Source of all values: a machine-learned model estimating the named method's output, not calculations or measurements. Some random noise has been added.

For a single Co interstitial paired with a single S atom replacing O at nearest-neighbour distance in MgO (Fm-3m), we find the estimated HSE06 binding energy (separated minus paired, all defects neutral) to be about 1.0 eV.
The short answer is that the estimated HSE06 defect-pair binding energy (all species neutral, positive for attraction) for a single Pd atom replacing Ti in the first coordination shell of one W atom in an interstitial position in TiO2 (I41/amd) is 6.2 eV.
Checked the estimated HSE06 pair binding energy for a single C interstitial paired with a single C atom replacing O at nearest-neighbour distance in wurtzite ZnO (remark: all defects neutral) and got 3.2 eV.
Applied to As substituting for O and one C atom in an interstitial position on neighbouring sites in BeO, estimated HSE06 gives the complex binding energy (sum of the two neutral formation energies minus that of the neutral pair) as 2.9 eV.
The predicted defect-pair binding energy (all species neutral, positive for attraction) for Si3N4 with the Zr interstitial sitting right next to an extra Cr atom between lattice sites, using estimated HSE06, is 1.59 eV.
For vanadium at a site normally held by Be as a nearest neighbour of Sr on the Be sublattice in wurtzite BeO, the binding energy (neutral pair relative to its separate neutral parts, positive if bound) expected from estimated HSE06 is 0.49 eV.
We consider the nearest-neighbour configuration of Na occupying one B site and the Mn_B substitutional defect in cubic BN, for which the estimated HSE06 pairing energy (isolated neutral defects minus neutral pair, positive if bound) is 0.6 eV.
The pair binding strength (energy by which the neutral pair lies below its separate neutral constituents) obtained with estimated HSE06 for monolayer MoSe2 with As on the Mo sublattice sitting right next to C on the Se sublattice is 1.2 eV.
The estimated HSE06 value of the binding energy (drop in energy from two distant neutral defects to one neutral pair) for the first-neighbour pair formed by the Si-on-F substitution and substitutional Bi on the Ca site in CaF2 (Fm-3m) is about 3.04 eV.
[estimated HSE06] The pair binding energy for monolayer MoS2 with an adsorbed Li atom sitting right next to an added Cr atom on top of the layer (remark: all defects neutral) is 1.7 eV.
When the nearest-neighbour configuration of the P_Ga substitutional defect and the P-on-Zn substitution in crystalline InGaZnO4, with Ga and Zn ordered in rows is treated with estimated HSE06, the binding energy (separated minus paired, all defects neutral) is 0.21 eV.
Here the pair binding energy for a defect pair in zinc-blende BAs with Se on the As sublattice next to an interstitial S atom (remark: all defects neutral) is given by estimated HSE06 as 1.27 eV.
The pair stabilization energy (energy saved by combining two neutral defects into a neutral complex) for a single Sb atom replacing O directly beside an interstitial S atom in litharge-type SnO, according to estimated HSE06, is 0.4 eV.
For a single Co atom replacing Ga adjacent to F substituting for As in GaAs (F-43m) (remark: all defects neutral), the pair binding energy expected from estimated HSE06 is 0.6 eV.
Question: For one Cu atom in an interstitial position next to Na at an interstitial site in wurtzite BeO, what is the neutral binding energy (referenced to the two isolated neutral defects, positive if pairing is favoured) in estimated HSE06? Answer: about 1.7 eV.
Estimated HSE06 predicts the neutral complex binding energy for the 1NN complex of the Co_i defect with Bi occupying one Ga site in GaAs (F-43m) to be 0.9 eV.
If estimated HSE06 is used for one Nb atom in an interstitial position and one Pd atom in an interstitial position in adjacent positions in the ZnTe lattice, the resulting binding energy (cost of moving the two defects far apart, all species neutral) is 1.4 eV.
Based on estimated HSE06, the neutral-state binding energy for substitutional S on the Se site directly beside a single H atom replacing Se in monolayer WSe2 is estimated at 0.4 eV.
